Estimates from a network trained on simulations (not first-principles results)

Mo2Fe3Si in P63/mmc by ML-r²SCAN => Drude plasma frequency 2.72 eV
amorphous Se0.6Sb0.23Te0.17 by ML-r2SCAN+rVV10 (remark: a learned potential made the glass) => E 18.7 GPa
SnCdNa2Se2S2 in No. 5, H_i defect by an ML model of the study of a defect (r2SCAN, against HSE06's band edges) (remark: further charges may be stable) => ΔH_f of the defect at E_F = E_VBM + E_g/2 in its most favorable growth limit 1.07 eV
FeTaO4 in Cmcm, (001) surface, from the bulk band edges by ML-r2SCAN+U => ionization energy 6.77 eV
SnSe monolayer/Zn(10-10) interface by ML-r2SCAN+rVV10 => work of adhesion W_adh for rigid separation 0.57 J m⁻²
Sc4AlGaIr6Rh6 in Pbam by ML-r²SCAN => shear modulus 107 GPa
amorphous Mg0.58Sn0.42Ox by ML-r2SCAN with HSE06's shift (remark: a learned potential made the glass; this method failed a lab check) => estimated Tauc band gap 3.05 eV
ZrSe2 monolayer/VTe2 interface by ML-r2SCAN+rVV10 => work of adhesion W_adh for rigid separation 0.28 J m⁻²